Estimates for ideal, clean interfaces

ML-r2SCAN+rVV10 run on Mg(0001)/CaAg(010) interface finished: work per unit area to separate the interface into two free surfaces = 1.1 J m-2
ML-r2SCAN+rVV10 run on hexagonal Co(10-10)/AuSn4(110) interface finished: work per unit area to separate the interface into two free surfaces = 2.74 J m-2
ML-r2SCAN+rVV10 run on Pt3Si(11-1)/CeO2(111) interface (remark: this method failed a lab check: work of separation) finished: work per unit area to separate the interface into two free surfaces = 1.62 J m-2
ML-r2SCAN+rVV10 run on TaN(10-10) (P-62m)/BaCu2Se2(001) interface (remark: this method failed a lab check: work of separation) finished: work per unit area to separate the interface into two free surfaces = 2.59 J m-2
ML-r2SCAN+rVV10 run on Ga(010)/cuprite-structured Cu2O(111) (remark: this method failed a lab check: a work of adhesion's change between two substrates) finished: reversible work per unit area to separate the interface into two free surfaces = 1.76 J m-2
ML-r2SCAN+rVV10 run on P63/mmc Ta4AlC3(0001) on Fm-3m LaS(100) finished: work per unit area to separate the interface into two free surfaces = 1.91 J m-2
ML-r2SCAN+rVV10 run on Co2Si(101)/K2PtCl4(100) interface (remark: this method failed a lab check: work of separation) finished: work per unit area to separate the interface into two free surfaces = 0.4 J m-2
ML-r2SCAN+rVV10 run on ThSe(100)/YGa2(10-11) interface finished: work per unit area to separate the interface into two free surfaces = 1.41 J m-2
ML-r2SCAN+rVV10 run on hexagonal Si3N4(10-10)/CaMg2As2(0001) interface finished: work per unit area to separate the interface into two free surfaces = 2.14 J m-2
ML-r2SCAN+rVV10 run on AlGaN2(110) [wurtzite (10-10)]/CdTe(100) interface finished: work per unit area to separate the interface into two free surfaces = 0.7 J m-2
ML-r2SCAN+rVV10 run on Fm-3m Co(110) on Fm-3m Cs2TeCl6(111) (remark: this method failed a lab check: work of separation) finished: work per unit area to separate the interface into two free surfaces = 1.06 J m-2
ML-r2SCAN+rVV10 run on Bi2Te2Se(0001)/hexagonal ZnS(0001)A [4H polytype] interface finished: work per unit area to separate the interface into two free surfaces = 0.35 J m-2